Rough figures, taken from calculations and perturbed at random.

This section concerns a Hf–O defect pair (Hf_Al–O_i) in α-aluminum oxide (#167), whose binding energy (positive if they attract) (Fermi level at mid-gap) in approximate HSE06 is 1.98 eV.
The approximate r²SCAN+rVV10 with HSE06 band edges functional places the hole barrier from the lower sheet into the upper for CdCl2 on PtTeSe (remark: this method failed a lab check: barrier for holes) at 3.74 eV.
Q: What is the approximate r²SCAN (Ansatz, unrelaxed) shift of the electron barrier for P substituting for Si in atomic plane 4 of the interface between amorphous Ti0.50(Si,Ge)0.50 and Si0.5Ge0.5 (site 1, coordinated by 1 Ge and 3 Si, sample 4)? A: -0.5 eV.
Evaluating the partition energy (inside In0.25Ga0.75N less inside GaN) for F as an interstitial at the interface of In0.25Ga0.75N on GaN(0001) (2.85×10¹⁴ per cm²) with approximate r2SCAN gives about -0.8 eV.
For the junction between Ge and HgxMg1−xS (x = 0.3125) on Ge(110) (remark: this method failed a lab check: barrier for electrons), we find the approximate HSE06 + spin-orbit coupling electron barrier from the first layer into the second to be about -0.28 eV.
Approximate r²SCAN+rVV10 with HSE06 band edges electron barrier from the lower sheet into the upper for a CaFI/BiOCl heterobilayer: about 2.72 eV.
With the approximate HSE06 functional, the transition level above valence band (-2/-4) for a B–P defect pair (B_Si–P_Si) in tetragonal hafnium orthosilicate (#141) (remark: some electrons of B_Si–P_Si(-4) may be the host's own; B_Si–P_Si(-4) may not be converged) works out to about 6.41 eV.
The approximate r2SCAN prediction for the binding energy (positive if they attract) (B_Ga(+1) + Fe_Ga(0) → B_Ga–Fe_Ga(+1)) of a B–Fe defect pair (B_Ga–Fe_Ga) in wurtzite gallium(III) nitride (#186) is 0.7 eV.
Result for Se replacing N at the interface between AlN and the GaN(0001) substrate (2.85×10¹⁴ cm⁻²), approximate r2SCAN level, energy relative to the main interface site (in place of N, in the interior of GaN): about 0.03 eV.
In the case of Ge in the Rh matrix (T = 850 K), the segregation energy at the deepest site from approximate r2SCAN is about -1.0 eV.
As for the Si0.5Ge0.5-on-Si(111) heterojunction (remark: the alloy is an ordered stand-in), the valence band offset (Si0.5Ge0.5 less Si) with approximate HSE06 comes out at 0.6 eV.
Approximate r2SCAN | an Y–Y defect pair (Y_Al–Y_Al) in α-aluminum oxide (#167) | transition level above valence band (+1/0) | -0.15 eV
We consider the B dopant occupying Si site 3 in plane 1 of an amorphous Ti0.50Si0.50 contact to Si (2 Ti and 3 Si nearest neighbors, sample 15), for which the approximate r²SCAN (Ansatz, on VASP's structure) shift of the electron barrier is about -0.07 eV.
Checked the approximate HSE06 binding energy (positive if they attract) (F_O(+1) + N_O(+2) → F_O–N_O(+3)) for a F–N defect pair (F_O–N_O) in monoclinic zirconium dioxide and got about -0.17 eV.
Our approximate r2SCAN estimate of the lowest energy found relative to the nearest pair (charge -2, 5.37 Å apart) for a Sr–Sr defect pair (Sr_La–Sr_La) in rhombohedral perovskite LAO is about -0.11 eV.
The approximate HSE06 functional places the binding energy (positive if they attract) (between neutral defects) for a B–S defect pair (B_Al–S_N) in wurtzite aluminum nitride (#186) at about 1.57 eV.
Within the approximate HSE06 approximation, the binding energy (positive if they attract) (between neutral defects) for As on Ga's site next to C on As's site in zinc-blende GaAs (F-43m) takes the value about 1.40 eV.
